At the ML-r2SCAN level, a-La$_{0.38}$Al$_{0.29}$Ge$_{0.19}$Ta$_{0.14}$O$_{1.735}$ (remark: a learned potential made the glass) shows a formation energy per atom (ΔE$_f$) of -3.16 eV atom⁻¹.